Machine-learning estimates, not calculations

Within surrogate r2SCAN+rVV10, NaMgF$_3$ (101) deposited on LiBr (100) is found to have a work of separation of 0.7 J/m². R-3c LaCuO3(11-20) on P-3m1 Ta2C(0001) was studied in surrogate r2SCAN+rVV10, where its work of separation equals 5.9 J/m². Within surrogate r2SCAN+rVV10, I213 Hg3S2Cl2(100) on I-42d CuInTe2(001) is found to have a work of separation of 0.9 J/m². ZrB$_{12}$ (110) deposited on SrPd$_5$ (10$\bar{1}$0) was studied in surrogate r2SCAN+rVV10, where its work of separation equals 3.7 J/m². Within surrogate r2SCAN+rVV10, Nb$_3$Ge (100) deposited on Cd (0001) is found to have a work of separation of 2.1 J/m². As$_2$Se$_3$ (010) deposited on CsF (100) was studied in surrogate r2SCAN+rVV10, where its work of separation equals 0.2 J/m². Within surrogate r2SCAN+rVV10, an Ir (111)/lithiophosphate-structured Li$_3$PO$_4$ (110) stack (remark: this method failed a lab check: a work of adhesion's change between two substrates) is found to have a work of separation of 0.7 J/m². Within surrogate r2SCAN+rVV10, Cu$_2$SnTe$_3$ (101) deposited on InTe (111) is found to have a work of separation of 0.8 J/m². R-3m B13C2(0001) on C2/m In2Ge2O7(110) was studied in surrogate r2SCAN+rVV10 (remark: this method failed a lab check: work of separation), where its work of separation equals 3.1 J/m². cubic ZnS (110) deposited on GdGaO$_3$ (100) was studied in surrogate r2SCAN+rVV10, where its work of separation equals 1.4 J/m². Within surrogate r2SCAN+rVV10, F-43m CdS(100) on F-43m SiC(100) is found to have a work of separation of 3.1 J/m². Within surrogate r2SCAN+rVV10, SnS (100) deposited on LaCuO$_2$ (01$\bar{1}$2) is found to have a work of separation of 0.6 J/m².